compound & functional & E$_{c}$ − E$_{F}$ at the interface [eV] \\
\hline
film of Rh (111) on corundum-type Ga$_{2}$O$_{3}$ (0001) & ML-r2SCAN+rVV10 with HSE06 band edges & 2.14 \\